A fitted model's guesses for known or invented materials:

Rb2PdSi5S12 in P4/nbm, (101) surface / ML-DFT-r2SCAN / ionisation energy: 5.07 eV
AgPb$_{4}$O$_{5}$ in Cc / ML-DFT-r2SCAN / estimated band-gap energy: 0.95 eV
Mn$_{2}$Al$_{11}$BRh$_{6}$ in P-3m1 / ML-DFT-r2SCAN / unscreened plasma frequency: 3.54 eV
Si0.9375Ge0.0625/Si0.875Sn0.125 on Si(001) / ML-HSE06+SOC (remark: this method failed a lab check) / conduction-band edge of Si$_{0.875}$Sn$_{0.125}$ above that of Si$_{0.9375}$Ge$_{0.0625}$: -0.06 eV
V$_{2}$TiTe in Ama2 / ML-DFT-r2SCAN / bulk modulus B: 152 GPa
Ba2InAl in Imm2, Al and Ba on each other's sites, charge: 0 / ML-DFT-r2SCAN / antisite pair formation energy (nearby sites): 2.08 eV
SiMo2O8 in C2/m / ML-DFT-r2SCAN / high-frequency relative permittivity: 4.29
Fe$_{2}$ThGeC in I-42m / ML-r2SCAN+rVV10 / formation enthalpy: -0.29 eV per atom
AlAs$_{0.4375}$Sb$_{0.5625}$/Al$_{0.0625}$Ga$_{0.9375}$Sb heterojunction, pseudomorphic on In$_{0.625}$Ga$_{0.375}$As(001) / ML-HSE06+SOC (remark: this method failed a lab check) / conduction-band edge of Al$_{0.0625}$Ga$_{0.9375}$Sb above that of AlAs$_{0.4375}$Sb$_{0.5625}$: 0.03 eV
V$_{2}$NS$_{2}$ homobilayer / ML-r2SCAN+rVV10 (remark: this method failed a lab check) / work of separation: 0.373 J/m2
Hf$_{2}$NiO$_{6}$ in Pbcn / ML-r2SCAN+U+rVV10 / formation enthalpy: -2.77 eV per atom
La6PS5 in C2/m / ML-r2SCAN+rVV10 / unscreened plasma frequency: 4.54 eV
ZrMgNa$_{2}$S$_{4}$(20-1) slab in P2/m / ML-DFT-r2SCAN / ionisation energy: 5.25 eV
Rh$_{4}$Ga$_{4}$Ti$_{6}$ScLaO$_{24}$ in P23, neutral missing Ti atom ($\mathrm{v_{Ti}}$), Ti-rich regime / ML-DFT-r2SCAN / formation energy E$_{f}$: 5.27 eV
SrI$_{2}$ homobilayer / ML-r2SCAN+rVV10 (remark: this method failed a lab check) / work of separation: 0.180 J/m2
Y4B4O11 in P1, (112) surface / ML-DFT-r2SCAN / γ$_{surf}$: 0.97 J/m2